Approximate values from a learned model (not calculations).

[ML-r2SCAN] K2LiTaO4 (I-4) (remark: without LO-TO splitting): highest optical phonon frequency at Γ = 854 cm⁻¹
[ML-r2SCAN+rVV10] Pr5UN6 (C2/m): K0 = 155 GPa
[an ML model of a dielectric-dependent hybrid + SOC] LaLu0.5Al0.5O3/Ag0.5K0.5NbO3 heterostructure, (001) orientation, at the in-plane lattice constant of La0.5Bi0.5In0.5Y0.5O3 (remark: this method failed a lab check): conduction band offset ΔEc (positive if lower in LaAl0.5Lu0.5O3) = -3.55 eV
[ML-r2SCAN+rVV10] MgBrF (P4/nmm): hole effective mass mp* = 1.77 m0
[ML-r2SCAN] La7YMg4Ge8 (Amm2), (010)-oriented surface: vacuum work function = 2.94 eV
[ML-r2SCAN+rVV10] BAs(110)/SiB3(110) stack (remark: this method failed a lab check): ideal work of separation = 2.10 J/m²
[ML-r2SCAN, quasi-harmonic to first order] Ta2AlC (P63/mmc): mean linear thermal expansion coefficient at 300 K from r2SCAN = 6.1 10⁻⁶/K
[ML-r2SCAN] K2Sn2O3 (I213): E_form = -1.59 eV atom⁻¹
[ML-r2SCAN] Y3Au deposited on a-ZrO2, interfacial oxygen 7 nm⁻² (remark: a learned potential made the glass; this method failed a lab check): effective gate work function φm,eff = 3.51 eV
[ML-r2SCAN+rVV10 with HSE06 band edges] NbAs(001)/BaH2(100) stack (remark: this method failed a lab check): Schottky barrier Φn = 1.13 eV
[ML-r2SCAN] Nb2PdS5 (C2/m) (remark: without LO-TO splitting): highest optical phonon frequency at Γ = 422 cm⁻¹
[ML-r2SCAN] NaCa2ReN4 (P2_1/m): hole effective mass mp* = 2.87 m0
[ML-r2SCAN+rVV10] monolayer α-In2Se3 (tetrahedral In down) on MoSi2(110): ideal work of separation (unrelaxed) = 1.41 J/m²
[ML-r2SCAN] CaBSbO5 (Pmna), (201) surface: specific surface energy = 1.02 J/m²
[ML-r2SCAN+U+rVV10] Pd(NO3)2 (R-3), (41-50)-oriented surface: specific surface energy = 0.35 J/m²
[ML-r2SCAN+U] Ba2Co2F11 (P3_2) (remark: without LO-TO splitting): highest optical phonon frequency at Γ = 632 cm⁻¹
[ML-r2SCAN] Sr2CaBN5Cl2 (Pnma): predicted band gap = 3.08 eV
[ML-r2SCAN] Ba3Na6Tb8Y2WO27 (Immm): me* = 6.7 m0
[ML-r2SCAN] Cu2Hf2Ti2Ga3 (Cmc2_1): predicted band gap = 0.00 eV
[ML-r2SCAN+rVV10] interface between Al(111) and rutile-type RuO2(101) (remark: this method failed a lab check): ideal work of separation = 3.49 J/m²
[ML-r2SCAN and HSE06] MoBSe3 (P-3m1): static εr = 10.2
[ML-r2SCAN] Mn6NiB8Mo2C4 (Cmcm) (remark: without LO-TO splitting): highest optical phonon frequency at Γ = 1033 cm⁻¹
[ML-r2SCAN+rVV10] Ca2SnS (R-3m): K0 = 49.3 GPa
[ML-r2SCAN+rVV10 with HSE06 band edges] Tc(0001)/PbS(100) stack (remark: this method failed a lab check): Schottky barrier Φn = -0.22 eV
[ML-HSE06] BaWO4 (I4_1/a), O_i defect (remark: further charges may be stable): (0/+1) charge transition level above the VBM = 0.97 eV
[ML-r2SCAN+rVV10] amorphous Ti67Ir14Hf13La6 oxide (remark: a learned potential made the glass): material density = 5.66 g cm⁻³
[ML-r2SCAN with HSE06 band edges] Ga4SiO8 (C2/m), P_Si defect (remark: further charges may be stable): (0/+1) charge transition level above the VBM = 4.07 eV
[ML-r2SCAN+rVV10 with HSE06 band edges] monolayer Bi2Te3 on Co(10-10) (remark: this method failed a lab check): Schottky barrier Φn = -0.70 eV
[ML-r2SCAN] Ba2Hf2Ge7O20 (P-3): average lattice thermal conductivity κL at 300 K without isotope scattering (Boltzmann transport equation, r2SCAN) = 2.30 W/m·K
[ML-r2SCAN+rVV10] Na3Tl3S2I2 (P1), (101)-oriented surface, from the bulk band edges: IP = 4.72 eV
[ML-r2SCAN] Ag6PdF12 (R-3), (11-20)-oriented surface: vacuum work function = 6.50 eV
[ML-r2SCAN+rVV10] amorphous Ge48Sb21Se31 (remark: a learned potential made the glass): Young's modulus = 39.4 GPa